Machine-learning estimates, not calculations

{"formula": "hexagonal BN (0001)/B2O3 (01-11)", "xc": "estimated r2SCAN+rVV10", "interfacial work of separation [J/m²]": 0.29}
{"formula": "F-43m InAs(110) on Pm-3m RbGeI3(110)", "xc": "estimated r2SCAN+rVV10", "interfacial work of separation [J/m²]": 0.25}
{"formula": "Pt2B (10-10)/SiO2 (101) (P4_12_12)", "xc": "estimated r2SCAN+rVV10", "remark": "this method failed a lab check: work of separation", "interfacial work of separation [J/m²]": 2.31}
{"formula": "Mo5Si3 (101)/ZnSnF6 (01-12)", "xc": "estimated r2SCAN+rVV10", "remark": "this method failed a lab check: work of separation", "interfacial work of separation [J/m²]": 1.15}
{"formula": "Ce (001) coating on MoB2 (10−14) (rhombohedral MoB2 structure)", "xc": "estimated r2SCAN+rVV10", "remark": "this method has passed no lab check, and failed one on pairs that react", "interfacial work of separation [J/m²]": 3.44}
{"formula": "ScGe (001)/Fe (110)", "xc": "estimated r2SCAN+rVV10", "interfacial work of separation [J/m²]": 2.98}
{"formula": "Fm-3m Pd(100) on P4/mbm Nb3Si2(100)", "xc": "estimated r2SCAN+rVV10", "interfacial work of separation [J/m²]": 4.75}
{"formula": "NdPt2 (110)/AgTcO4 (001)", "xc": "estimated r2SCAN+rVV10", "remark": "this method failed a lab check: work of separation", "interfacial work of separation [J/m²]": 2.41}
{"formula": "YInO3 (10-10)/HfPdSn (100)", "xc": "estimated r2SCAN+rVV10", "interfacial work of separation [J/m²]": 2.31}
{"formula": "Ca (100)/MgPd (111)", "xc": "estimated r2SCAN+rVV10", "interfacial work of separation [J/m²]": 2.47}
{"formula": "Mo3B2 (110)/Ta (100)", "xc": "estimated r2SCAN+rVV10", "interfacial work of separation [J/m²]": 5.86}
{"formula": "Ir (111)/Pt2Si (100)", "xc": "estimated r2SCAN+rVV10", "interfacial work of separation [J/m²]": 4.02}
{"formula": "Yb3Si5 (10-11)/Nb2GaC (0001)", "xc": "estimated r2SCAN+rVV10", "interfacial work of separation [J/m²]": 3.4}
{"formula": "Li (110)/CsCuO (100)", "xc": "estimated r2SCAN+rVV10", "remark": "this method failed a lab check: work of separation", "interfacial work of separation [J/m²]": 0.73}
{"formula": "Cr5B3 (112)/AuZn (100)", "xc": "estimated r2SCAN+rVV10", "interfacial work of separation [J/m²]": 3.66}
{"formula": "TmTl (110)/rhombohedral LaAlO3 (11-20)", "xc": "estimated r2SCAN+rVV10", "remark": "this method failed a lab check: work of separation", "interfacial work of separation [J/m²]": 2.02}
{"formula": "CoAl (110)/PdHg (101)", "xc": "estimated r2SCAN+rVV10", "interfacial work of separation [J/m²]": 2.64}
{"formula": "NdCd (111)/Nb2Se (100)", "xc": "estimated r2SCAN+rVV10", "interfacial work of separation [J/m²]": 1.91}
{"formula": "HfN (100)/HfSiO4 (101)", "xc": "estimated r2SCAN+rVV10", "remark": "this method failed a lab check: work of separation", "interfacial work of separation [J/m²]": 1.84}
{"formula": "Hf5Te4 (100)/Zr5Te4 (100)", "xc": "estimated r2SCAN+rVV10", "interfacial work of separation [J/m²]": 1.89}
{"formula": "Pm-3m YPt3(100) on P-3m1 La2O3(0001)", "xc": "estimated r2SCAN+rVV10", "remark": "this method failed a lab check: work of separation", "interfacial work of separation [J/m²]": 1.33}
{"formula": "I41/amd Mo2N(101) on F-43m CdSe(100)", "xc": "estimated r2SCAN+rVV10", "remark": "this method failed a lab check: work of separation", "interfacial work of separation [J/m²]": 2.1}
{"formula": "Fm-3m Ag(110) on P-3m1 AgScSe2(10-10)", "xc": "estimated r2SCAN+rVV10", "remark": "this method failed a lab check: work of separation", "interfacial work of separation [J/m²]": 1.01}
{"formula": "Sr4P2O (110)/Cu2MgSiSe4 (010)", "xc": "estimated r2SCAN+rVV10", "interfacial work of separation [J/m²]": 0.56}